# Estimates from a network trained on simulations for possibly hypothetical materials

Q: What does ML-r²SCAN give for As5Ge4 [I4/m, #87]?
A: The shear modulus is 28.0 GPa.

Q: What does ML-r2SCAN+rVV10 give for C24H34O6 [C2]?
A: The shear modulus is 5.8 GPa.

Q: What does ML-GGA-PBEsol give for Ca12Hf6Zr5TiO36 [Pmmm, #47]?
A: The shear modulus is 92 GPa.

Q: What does ML-r²SCAN give for Fe16CoRu4Pt3 [Cmm2, #35]?
A: The shear modulus is 87 GPa.